Values estimated by a neural network for possibly hypothetical materials (not first-principles results)

[ML-r²SCAN+U] BaMn2(PO4)2 (space group R-3), (10-11) surface: γ_surf = 0.74 J/m2